Estimated by a model fitted to DFT

Formula & Theory & Remark & Work of separation [J/m²] \\
\hline
TmAu(110) [Pm-3m] deposited on Bi2O2Se(103) [I4/mmm] & estimated r2SCAN+rVV10 & this method failed a lab check: work of separation & 2.23 \\
Fm-3m Au(111) on I4/m Zr5Te4(110) & estimated r2SCAN+rVV10 & - & 1.5 \\
MoN(11-20) [P63mc] deposited on AlGaAs2(100) [P-4m2] [zincblende (110)] & estimated r2SCAN+rVV10 & this method failed a lab check: work of separation & 1.82 \\
NiSi(011) [Pnma] deposited on TmTl(110) [Pm-3m] & estimated r2SCAN+rVV10 & - & 2.73 \\
Ag(100) [Fm-3m] deposited on CdBr2(0001) [P63mc] [4H polytype] & estimated r2SCAN+rVV10 & this method failed a lab check: work of separation & 0.39 \\
Ni3P(110) [I-4] deposited on MgB2(10-11) [P6/mmm] & estimated r2SCAN+rVV10 & - & 2.66 \\
Y5Si3(0001) [P63/mcm] deposited on GaSb(111)A [F-43m] & estimated r2SCAN+rVV10 & this method failed a lab check: work of separation & 2.19 \\
TiTc(110) [Pm-3m] deposited on Pr2O2Te(103) [I4/mmm] & estimated r2SCAN+rVV10 & this method failed a lab check: work of separation & 1.95 \\
Co2AlSi2(11-20) [P-3m1] deposited on RuO2(110) [P42/mnm] & estimated r2SCAN+rVV10 & - & 2.66 \\
ScAl3(111) [Pm-3m] deposited on HoHg(110) [Pm-3m] & estimated r2SCAN+rVV10 & - & 2.15 \\
ZrTe(10-11) [P-6m2] deposited on NiGe(101) [Pnma] & estimated r2SCAN+rVV10 & - & 2.57 \\
NbGa3(001) [I4/mmm] deposited on Fe(110) [Im-3m] & estimated r2SCAN+rVV10 & - & 3.77 \\